Surrogate-model predictions

[surrogate HSE06] zinc-blende InP, Cd substituting for In paired with a Co_i interstitial (remark: shallow levels aren't counted): ε(+1/0) measured down from the conduction band edge = 0.74 eV
[estimated HSE06] C (Fd-3m), S at a substitutional site complexed with vanadium at an interstitial site (remark: shallow levels aren't counted): Ec − ε(0/-1) = 0.81 eV
[estimated HSE06] In0.5Ga0.5As, with In and Ga in alternate (001) planes (the real alloy is mostly random), nearest-neighbour pair of Te at a site normally held by As and Re substituting for In (remark: shallow levels aren't counted): CBM-referenced depth of ε(+2/+1) = 0.51 eV
[ML-HSE06] α-Al2O3, nearest-neighbour pair of La on the Al sublattice and Sr on the Al sublattice (remark: shallow levels aren't counted): energy of the 0/-1 transition below the conduction band bottom = 6.61 eV
[ML-predicted HSE06] zinc-blende GaP, As_Ga-Nb_Ga complex (remark: shallow levels aren't counted): depth of the +3/+2 level below the CBM = 2.03 eV
[ML-estimated HSE06] monoclinic ZrO2, Nb_Zr-S_O complex (remark: shallow levels aren't counted): transition level below conduction band (0/-1) = 0.93 eV
[ML-HSE06] monoclinic Ga2O3, La_Ga-Sn_Ga pair (remark: shallow levels aren't counted): distance of the +2/+1 level below the conduction band = 3.86 eV
[ML-estimated HSE06] hexagonal GaN, N interstitial beside a Ni atom occupying a Ga site (remark: shallow levels aren't counted): E_C − ε(0/-1) = 0.74 eV
[estimated HSE06] cubic In2O3, S_O-H_i pair (remark: shallow levels aren't counted): +3/+1 level below the conduction band minimum = 1.36 eV
[surrogate HSE06] germanium, 1NN complex of one O atom in place of a host Ge atom with substitutional C on the Ge site (remark: shallow levels aren't counted): transition level below conduction band (+1/0) = 0.45 eV
[surrogate HSE06] CaF2 (Fm-3m), C substituting for F and one Li atom in an interstitial position side by side (remark: shallow levels aren't counted): charge transition level (+1/0) below the conduction band minimum = 4.99 eV
[ML-predicted HSE06] m-HfO2, complex of a single O atom replacing Hf and Si at a site normally held by Hf at nearest-neighbour separation (remark: shallow levels aren't counted): -5/-6 thermodynamic level below the CBM = 0.11 eV
[ML-predicted HSE06] α-quartz SiO2 (P3221), Na substituting for Si next to Zr substituting for Si (remark: shallow levels aren't counted): energy of the -1/-2 transition below the conduction band bottom = 3.81 eV
[ML-HSE06] beta-SiC, nearest-neighbor pair of Mg substituting for Si and Ga on the C site (remark: shallow levels aren't counted): transition level below conduction band (0/-1) = 0.84 eV
[ML-HSE06] ZrSiO4 (I41/amd), nearest-neighbour pair of a vacancy on the O sublattice and a single Co interstitial (remark: shallow levels aren't counted): depth of the +3/+2 level below the CBM = 3.82 eV
[ML-estimated hybrid DFT (HSE06)] Si, B on a lattice site neighboring vanadium at an interstitial site (remark: shallow levels aren't counted): (0/+) level's depth below the conduction band minimum = 0.31 eV
[ML-estimated HSE06] cubic BAs, 1NN complex of Ni occupying one B site with Cu on the B sublattice (remark: shallow levels aren't counted): distance of the -2/-3 level below the conduction band = 0.13 eV
[ML-predicted HSE06] cubic BN, first-neighbour pair formed by substitutional Li on the B site and a vacant B site (remark: shallow levels aren't counted): distance of the -4/-5 level below the conduction band = 1.13 eV
[ML-predicted HSE06] sinoite (Si2N2O), B_Si-Li_i pair (remark: shallow levels aren't counted): CBM-referenced depth of ε(0/-2) = 0.66 eV
[surrogate HSE06] Hf0.5Zr0.5O2 in hafnia's polar orthorhombic form, with Hf and Zr in alternate (001) planes, Ag on Zr's site next to Ti on Hf's site (remark: shallow levels aren't counted): ε(-1/-2) measured down from the conduction band edge = 4.01 eV
[ML-predicted HSE06] cubic Sc2O3, Be interstitial in the first coordination shell of P on the Sc sublattice (remark: shallow levels aren't counted): energy of the +4/+2 transition below the conduction band bottom = 2.6 eV
[ML-predicted HSE06] InGaZnO4 (P2/m), single Zn atom replacing Ga paired with the Ca_Zn substitutional defect at nearest-neighbour distance, an ordered alloy (remark: shallow levels aren't counted): E_C − ε(0/-1) = 2.29 eV
[estimated HSE06] zinc-blende AlAs (F-43m), single Mo atom replacing Al directly beside the Ga_As substitutional defect (remark: shallow levels aren't counted): depth of the 0/-1 level below the CBM = 0.83 eV
[estimated HSE06] beta-Si3N4 (P63/m), As on N's site next to Hf on Si's site (remark: shallow levels aren't counted): transition level below conduction band (+3/+2) = 5.29 eV